# Surrogate-model predictions for known or invented materials

formula & symmetry & system & functional & remark & result \\
\hline
monoclinic SrCa5Ag6 & P2/m & - & ML-DFT (r2SCAN) & - & plasma frequency ωp 5.28 eV \\
BaZrO3–La0.5Bi0.5InO3 heterointerface, strained to Ba0.5Sr0.5Zr0.25Sn0.75O3 (001) & - & - & an ML model of a dielectric-dependent hybrid + spin-orbit coupling & this method failed a lab check & ΔEv (first layer relative to the second layer) -1.06 eV \\
MgKAlF6 & P312 & (0001) surface, from the bulk band edges & ML-hybrid DFT (HSE06) & - & E_vac − E_VBM 8.35 eV \\
monolayer WS2 on Cd(10-10) & - & - & ML-r2SCAN+rVV10 & - & energy per unit area to separate the interface into unrelaxed slabs 0.40 J/m2 \\
a-Si0.79Ta0.21O2.105 & - & - & an ML model of a learned potential & - & ρ 3.22 g/cm^3 \\
PtBi contact on InAlAs2(001) & - & - & ML-DFT (r2SCAN) & - & specific interface energy γi 0.58 J/m2 \\
Pm-3m PrCd(100) on R-3m YOF(0001) & - & - & ML-r2SCAN+rVV10 & this method failed a lab check & separation work 0.61 J/m2 \\
monoclinic Ag2C2Br2NO & P2_1/c & - & ML-r2SCAN+rVV10 & - & predicted energy band gap 1.76 eV \\
orthorhombic ordered Ga0.2Al0.8N & Imm2 & (130) face, from the bulk band edges & ML-hybrid DFT (HSE06) & - & E_vac − E_VBM 6.57 eV \\
rhombohedral SrCa5TiNiI2O7 & R3 & - & ML-r2SCAN+U+rVV10 & - & K0 73 GPa \\
hexagonal WC(11-20)/cubic Cu3TaSe4(100) junction & - & - & ML-r2SCAN+rVV10 & this method failed a lab check & separation work 1.60 J/m2 \\
trigonal YGa5N6 & P31m & - & ML-DFT (r2SCAN) & - & rigidity modulus 84 GPa \\
Ta2AgS4 (2L) & - & - & ML-r2SCAN+rVV10 & this method failed a lab check & interfacial work of separation 0.404 J/m2 \\
tetragonal K3RbHg2Se4 & I4/mmm & - & ML-r2SCAN+rVV10 & - & heat of formation -0.99 eV per atom \\
β-Al1.25In0.5Ga0.25O3–β-Al0.25In0.25Ga1.5O3 heterointerface, strained to β-Al0.5In0.25Ga1.25O3 (010) & - & - & an ML model of a dielectric-dependent hybrid + spin-orbit coupling & this method failed a lab check & ΔEc (second layer relative to the first layer) -0.41 eV \\
InAsP (18.75% P)–MgSe heterointerface, strained to AlSb (001) & - & - & ML-HSE06 + spin-orbit coupling & this method failed a lab check & ΔEc (second layer relative to the first layer) 1.27 eV \\
a-In0.56Ga0.25Zn0.19O1.405 & - & - & ML-r2SCAN+rVV10 & a learned potential made the glass & ρ 6.31 g/cm^3 \\
ZnRh3O6 & Cmmm & (101) surface & ML-DFT (r2SCAN) & - & surface energy γ 1.41 J/m2 \\
Fe3Ga2Si3 & P-1 & (10-1) surface, from the bulk band edges & ML-DFT (r2SCAN) & - & E_vac − E_VBM 4.37 eV \\
triclinic C17H12BrClN2As & P-1 & - & ML-hybrid DFT (HSE06) & - & predicted energy band gap 2.49 eV \\
bilayer In2S5 & - & - & ML-r2SCAN+rVV10 & this method failed a lab check & interfacial work of separation 0.380 J/m2 \\
a-Sn0.44Al0.32In0.24O1.72 & - & - & ML-DFT (r2SCAN) & a learned potential made the glass & εs 13.3 \\
monoclinic Ca2ZnIn2 & C2/m & - & ML-DFT (r2SCAN) & - & K0 42.2 GPa \\
β-(Al0.125Ga0.875)2O3–β-Ga2O3 heterointerface, strained to β-Al1.25In0.25Ga0.5O3 (001) & - & - & an ML model of a dielectric-dependent hybrid + spin-orbit coupling & this method failed a lab check & ΔEv (first layer relative to the second layer) 0.00 eV \\
a-Sn0.79In0.21O1.9 & - & - & ML-r2SCAN with HSE06's shift & a learned potential made the glass; this method failed a lab check & predicted Tauc gap 2.13 eV \\
Re(10-10)–1L-BiOI interface & - & - & ML-r2SCAN+rVV10 with HSE06 band edges & this method failed a lab check & φBn -0.52 eV \\
rhombohedral LiBiS2 & R-3m & - & ML-DFT (r2SCAN) & - & predicted energy band gap 1.77 eV \\
tetragonal Sr2AlO4 & I4_1/a & at 300 kelvin & ML-DFT (r2SCAN) & - & isotope-pure lattice thermal conductivity (LTC) 2.72 W m-1 K-1 \\
orthorhombic SrYScTe4 & Pnma & - & ML-r2SCAN and r2SCAN+rVV10 & - & ε(0) 17.0 \\
Bi4O4Se3 & Amm2 & - & ML-DFT (r2SCAN) & - & heat of formation -0.92 eV per atom \\
triclinic Ca(AsF6)F & P-1 & - & ML-DFT (r2SCAN) & - & CBM effective mass 1.05 m_e \\
orthorhombic NiV2C2 & Immm & (010) face & ML-DFT (r2SCAN) & - & electron work function 4.61 eV \\